Co2GaF7 (space group C2/c) / ML-r2SCAN+U shifted to the HSE06 gap / ideal solar conversion efficiency of a 0.5 micron thick PV cell without phonon-assisted absorption: 0.0 %
MgSeCl (space group Pmmn, #59) / ML-r2SCAN / net spin moment: 0.000 μB per atom
Ba2CuO3 (space group Immm), at 300 K / ML-r2SCAN / percentage share of four-phonon interactions in the scattering of heat-conducting phonons: 5.11
KBaBi2TeFe3O10 (space group Pmm2, #25) / ML-r2SCAN / maximum atomic magnetic moment μ_max: 3.69 μ_B
manganese scandium aluminum selenide MnScAlSe4 (space group I-4, #82) / ML-r2SCAN+rVV10 and HSE06 / largest longitudinal component of the piezoelectric stress tensor in any direction: 0.15 C/m2
RbSrScIn2Cl8 (space group P-1, #2) / ML-r2SCAN+rVV10 shifted to the HSE06 gap / n (E ∥ c, λ = 589 nm): 1.92
K2NaSr5AlSn4Sb6 (space group P1) / ML-r2SCAN shifted to the HSE06 gap + SOC / ideal solar conversion efficiency of a 0.5 micron thick PV cell without phonon-assisted absorption: 13.5 %
BaS2Ge (space group Cmcm, #63) / ML-r2SCAN / cohesive energy (E_coh): 4.32 eV atom⁻¹
Hf8FeCu2NiIr2 (space group R3m, #160) / ML-r2SCAN / interband contribution to ε_2 at 0.75 eV: 54
intermetallic Zr2MnIn (space group P4/mmm, #123) / ML-r2SCAN / root mean square (RMS) electron velocity on the Fermi surface: 3.94 ×10⁵ m/s
mercury phosphide HgP2 (space group P43212, #96) / ML-r2SCAN / ionic permittivity: 2.71
Y8Ge3Te4S (space group C2/m, #12) / ML-r2SCAN+rVV10 / estimated energy gap including spin-orbit interaction: 0.00 eV
ZnxCd1−xSe (x = 0.5625)/AlAs1−xSbx (x = 0.125) heterostructure (substrate: InP(001)) / ML-HSE06 + SOC / estimated bandgap of Zn0.5625Cd0.4375Se: 1.76 eV
Sc5Sn3Pd6Au6 (space group Pnma) / ML-r2SCAN / reflectivity at 633 nm: 54.0 %
AgGa4P3Se2 (space group P-4m2, #115) / ML-r2SCAN+rVV10 shifted to the HSE06 gap / estimated absorption threshold measured from the band-gap energy: 0.182 eV
Ti7Mo3C5S (space group P3m1, #156) / ML-r2SCAN / interband contribution to ε_2 at 0.75 eV: 51